Surrogate-model predictions

crystal	space group	case	functional	binding energy of the complex for (As_O-vanadiumᵢ)′′ from As_O′ + vanadiumᵢ′ (energy cost of separating the pair) [eV]
hafnium(IV) oxide (HfO₂)	Pca2₁, orthorhombic	complex formed by an arsenic atom occupying an oxygen lattice site and vanadium in an interstitial position	ML-predicted HSE06 hybrid DFT	0.58